zirconium titanium gallium carbide (ZrTi₂GaC) [P4/mmm], neutral carbon-site vacancy (V_C), in the carbon-rich limit / ML-r2SCAN / E_form 2.16 eV